Surrogate-model predictions

formula  method  remark  result
V(110) on TiSi-ended Ti5Si3(10−11) (Mn5Si3 structure)  ML-r2SCAN+rVV10  this method has passed no lab check, and failed one on pairs that react  interfacial cleavage energy 3.9 J m-2
P63/mmc Nb2AlC(0001) on Fm-3m SrSe(100)  ML-r2SCAN+rVV10  this method failed a lab check: work of separation  work of separation (WoS) 1.4 J m-2
cubic cobalt disilicide (110) grown on rhombohedral RbSmSe₂ (101̄4)  ML-r2SCAN+rVV10  this method failed a lab check: work of separation  work of separation (WoS) 0.9 J m-2
cubic zirconium nitride (100) grown on cubic LuMg (110)  ML-r2SCAN+rVV10  -  work of separation (WoS) 2.2 J m-2
P-3m1 Li2CeP2(0001) on P-3m1 BaMg2Sb2(0001)  ML-r2SCAN+rVV10  -  work of separation (WoS) 0.6 J m-2
B2 TbMg (100) grown on cubic yttrium dihydride (111)  ML-r2SCAN+rVV10  -  work of separation (WoS) 1.7 J m-2
cubic SrHg (100) grown on α-W (100)  ML-r2SCAN+rVV10  -  work of separation (WoS) 2.4 J m-2
Nb(110) on Si-ended Mo5Si3(110) (W5Si3 structure)  ML-r2SCAN+rVV10  this method has passed no lab check, and failed one on pairs that react  interfacial cleavage energy 4.2 J m-2
Pm-3m HfRu(110) on Pm-3m TmMg(110)  ML-r2SCAN+rVV10  -  work of separation (WoS) 3.3 J m-2
Im-3m Cr(100) on P42/mnm MoO2(101)  ML-r2SCAN+rVV10  -  work of separation (WoS) 2.7 J m-2
Pm-3m LaMg(110) on P21/c La2Si2O7(011)  ML-r2SCAN+rVV10  this method failed a lab check: work of separation  work of separation (WoS) 1.5 J m-2
NaTl-type LiGa (100) grown on hexagonal technetium (0001)  ML-r2SCAN+rVV10  -  work of separation (WoS) 2.8 J m-2
tetragonal zinc cyanamide (110) grown on rhombohedral RbTmO₂ (101̄4)  ML-r2SCAN+rVV10  -  work of separation (WoS) 0.7 J m-2
Pnma Ru2Si(010) on Cmc21 Si2N2O(100)  ML-r2SCAN+rVV10  this method failed a lab check: work of separation  work of separation (WoS) 2.5 J m-2
WC-type molybdenum phosphide (101̄0) grown on tetragonal barium orthoplumbate (110)  ML-r2SCAN+rVV10  this method failed a lab check: work of separation  work of separation (WoS) 1.7 J m-2
MoSi2-type OsAl₂ (101) grown on trigonal hafnium disulfide (0001)  ML-r2SCAN+rVV10  -  work of separation (WoS) 0.7 J m-2
iridium (001) coating on tantalum disilicide (112̄1)  ML-r2SCAN+rVV10  this method has passed no lab check, and failed one on pairs that react  interfacial cleavage energy 5.3 J m-2
orthorhombic SrSn (010) grown on C49 zirconium disilicide (001)  ML-r2SCAN+rVV10  -  work of separation (WoS) 1 J m-2
cubic ruthenium aluminide (110) grown on cubic HfW₂ (100)  ML-r2SCAN+rVV10  -  work of separation (WoS) 4.7 J m-2
CrB-type nickel monoboride (111) grown on orthorhombic LiC (101)  ML-r2SCAN+rVV10  this method failed a lab check: work of separation  work of separation (WoS) 0.8 J m-2
hexagonal ruthenium (101̄0) grown on rock-salt lithium fluoride (100)  ML-r2SCAN+rVV10  this method failed a lab check: work of separation  work of separation (WoS) 0.6 J m-2
cubic boron nitride (110) grown on C-type dysprosium oxide (110)  ML-r2SCAN+rVV10  -  work of separation (WoS) 1.9 J m-2
orthorhombic platinum monogermanide (001) grown on monoclinic Nb₆C₅ (111̄)  ML-r2SCAN+rVV10  -  work of separation (WoS) 3.1 J m-2
Ir(111) on Mo2B(101) (CuAl2 structure)  ML-r2SCAN+rVV10  this method has passed no lab check, and failed one on pairs that react  interfacial cleavage energy 5.2 J m-2